Surrogate-model predictions for known or invented materials (not calculations)

When MgCd3SnS7 (space group I-4m2) is calculated with ML-r2SCAN, the high-frequency dielectric constant ε∞ (r2SCAN) is 5.52. We ran ML-HSE06, on the structure from r²SCAN+rVV10 on C4S2F12 (space group P4/mbm, #127) and found that its ε∞ (HSE06) is 2.14. We ran ML-HSE06 on ZnTiGe2O7 (space group C2, #5) and found that its optical dielectric constant is 3.79. We ran ML-r2SCAN on SrIn2O4 (space group P21/c, #14) and found that its optical dielectric constant is 4.22. We ran ML-r2SCAN on Tm(SeO3)Cl (space group Pnma, #62) and found that its optical dielectric constant is 3.18. When K3AlV2O8 (space group P-3m1) is calculated with ML-HSE06, the optical dielectric constant is 3.08. We ran ML-r²SCANh on Ba2AgB5S10 (space group P1, #1) and found that its optical dielectric constant is 4.73. We ran ML-HSE06 on TlBiAs2S6 (space group Pc, #7) and found that its optical dielectric constant is 7.15. We ran ML-r²SCANh on Cu2B2C3S (space group C2, #5) and found that its optical dielectric constant is 8.7. We ran ML-r2SCAN on NaBa6O6F (space group R-3, #148) and found that its high-frequency dielectric constant ε∞ (r2SCAN) is 3.62. When Na2S2 (space group P-62m, #189) is calculated with ML-r²SCAN and r²SCAN+rVV10, the optical dielectric constant is 3.47. We ran ML-HSE06 on Pb2WF8 (space group C2/m, #12) and found that its optical dielectric constant is 2.84. We ran ML-r2SCAN on Co3HgZn12Te16 (space group I-4m2, #119) and found that its high-frequency dielectric constant ε∞ (r2SCAN) is 8.9. When Gd2Mn2NbSbO12 (space group C2, #5) is calculated with ML-r²SCAN and HSE06, the optical dielectric constant is 4.78. We ran ML-r2SCAN on MgSr3N2I2 (space group R-3m, #166) and found that its high-frequency dielectric constant ε∞ (r2SCAN) is 4.87. We ran ML-HSE06 on Ba2BeP2 (space group Ibam, #72) and found that its optical dielectric constant is 7.81. When Ge2(CN2)F6 (space group R-3, #148) is calculated with ML-r²SCANh, the optical dielectric constant is 2.07. When LiAlW2O8 (space group P2/c, #13) is calculated with ML-r2SCAN, the optical dielectric constant is 4.28. We ran ML-HSE06 on Ce2HfTaO7F (space group P-1, #2) and found that its optical dielectric constant is 4.02. When BiOBr (space group C2/m, #12) is calculated with ML-r2SCAN, the high-frequency dielectric constant ε∞ (r2SCAN) is 5.32. We ran ML-HSE06 on Rb2Ag6Se3O13 (space group Fddd) and found that its optical dielectric constant is 3.28. When PI3 (space group R-3, #148) is calculated with ML-HSE06, the optical dielectric constant is 5.65. We ran ML-HSE06 on K4NiWO6 (space group P-1, #2) and found that its optical dielectric constant is 3.09. We ran ML-r²SCANh on CaZn3Ti4O12 (space group R3) and found that its optical dielectric constant is 5.15.